Surrogate-model predictions

Q: What does ML-estimated HSE06 give for N on the Si sublattice adjacent to the F-on-Si substitution in SiGe, ordered as zinc blende (the real alloy is random)?
A: The reaction energy gain for F_Si(+1) + N_Si(0) → F_Si–N_Si(+1) is 1.14 eV.

Task: estimate the surrogate r2SCAN result for N in interstitial configuration carrying total charge -3 in HfO2 (monoclinic).
Answer: long-range migration barrier 2.35 eV

Task: estimate the ML-predicted HSE06 result for the N_O-N_i pair in α-quartz SiO2.
Answer: fixed-charge binding energy (q = +2) 2.17 eV

Task: estimate the ML-HSE06 result for the nearest-neighbour configuration of an interstitial K atom and substitutional Zn on the Al site in α-Al2O3.
Answer: binding energy at E_F = the conduction band's bottom 0.56 eV

Task: estimate the estimated HSE06 result for one Ge atom in place of a host Si atom with a single Mn atom replacing Si as its nearest neighbour in hafnon (HfSiO4).
Answer: binding energy (positive if they attract) (Fermi level at the valence band's top) -0.35 eV

Task: estimate the surrogate HSE06 result for a vacant N site and a single La atom replacing Ga on neighbouring sites in wurtzite GaN.
Answer: binding energy (attraction positive) for La_Ga(0) + v_N(-1) → La_Ga–v_N(-1) 1.39 eV

Q: What does surrogate HSE06 give for one C atom in an interstitial position and S substituting for O side by side in cubic Y2O3 [Ia-3]?
A: The binding energy of the neutral pair is 0.62 eV.

Q: What does ML-estimated HSE06 give for a single Na interstitial and an extra N atom between lattice sites side by side in C-type Sc2O3?
A: The fixed-charge binding energy (q = 0) is 0.65 eV.